crystal  space group  system  functional  valence band maximum below the vacuum level [eV]
V2Hg6Mo4O21  #150  (10-10)-oriented surface  ML-r2SCAN  6.96